Output of a DFT surrogate (not simulated directly)

When a dilute Pd impurity in 3C-elemental silver is calculated with ML-r²SCAN, the ΔH_sol (elemental solute reference) is -0.2 eV. When Si–As–Sb glass (5 at.% Si, 90 at.% As and 5 at.% Sb) is calculated with an ML model of a learned potential, the density (d) is 4.6 g cm⁻³.